{"compound": "CaThO3", "space_group": "Ibca, orthorhombic", "system": "O vacancy diffusion, ion charge: -2, path: the easiest", "method": "ML-r2SCAN on a learned potential's paths", "migration barrier [eV]": 0.73}
{"compound": "ordered CaGeSe0.8S1.2", "space_group": "Pmc21, orthorhombic", "system": "S_{Ge} defect, at the chemical potential limit most favorable to the defect", "method": "ML-r2SCAN with HSE06 band edges", "remark": "further charges may be stable", "formation energy with Fermi level in mid gap [eV]": 1.61}
{"compound": "Mg4Al8SnSe17", "space_group": "C2/c", "method": "ML-vdW-DF3-opt2", "predicted band gap [eV]": 1.59}
{"compound": "MgS1−xTex (x = 0.625)/InxGa1−xSb (x = 0.1875) heterojunction, strained to GaSb (001)", "method": "ML-HSE06 + spin-orbit coupling", "remark": "this method failed a lab check", "hole barrier from the first layer into the second [eV]": -1.61}
{"compound": "In0.8125Al0.1875As0.8125Sb0.1875/In0.625Ga0.375As0.625Sb0.375 heterojunction, strained to Al0.25Ga0.75Sb (001)", "method": "ML-HSE06 + spin-orbit coupling", "remark": "this method failed a lab check", "electron barrier from the first layer into the second [eV]": -0.05}
{"compound": "Ag2Mo3Se4", "space_group": "P-1", "system": "neutral Ag vacancy, Ag-rich", "method": "ML-r2SCAN", "defect formation energy [eV]": 0.23}
{"compound": "Cd2Ta6O15(RuO3)2", "space_group": "C2/m, monoclinic", "system": "diffusion of interstitial Cd, ion charge: 2, path: the easiest", "method": "ML-r2SCAN on a learned potential's paths", "migration barrier [eV]": 1.31}
{"compound": "C16H19CrS2", "space_group": "P-1, triclinic", "method": "ML-r2SCAN+rVV10", "bulk modulus [GPa]": 11.5}
{"compound": "non-crystalline 41Ta2O5·28.8GeO2·27.3TiO2·2.9Nb2O5", "method": "ML-r2SCAN+rVV10", "remark": "a learned potential made the glass", "density [g/cm³]": 6.16}
{"compound": "LiBaLaBr6", "space_group": "P-31c, trigonal", "method": "ML-HSE06", "electronic permittivity": 3.05}
{"compound": "GaBe12", "space_group": "I4/mmm", "system": "(110) surface", "method": "ML-r2SCAN", "work function [eV]": 4.65}
{"compound": "LaIr2/Si(111)", "method": "ML-r2SCAN with HSE06 band edges", "remark": "this method failed a lab check", "electron barrier [eV]": 0.58}
{"compound": "NbB2/ZnSe(110)", "method": "ML-r2SCAN", "interface energy [J/m²]": 1.19}
{"compound": "ScGaFeSe4Cl", "space_group": "Cm, monoclinic", "method": "ML-r2SCAN+rVV10", "mean lattice thermal conductivity with one isotope of each element at 300 K by the Boltzmann equation in r2SCAN [W/(m K)]": 3.4}
{"compound": "P13H14CdCl2N2", "space_group": "Cm, monoclinic", "method": "ML-r2SCAN+rVV10", "hole mass [m_e]": 5.1}
{"compound": "Al10Ti2O19", "space_group": "Pm, monoclinic", "method": "ML-r2SCAN", "hole mass [m_e]": 7.3}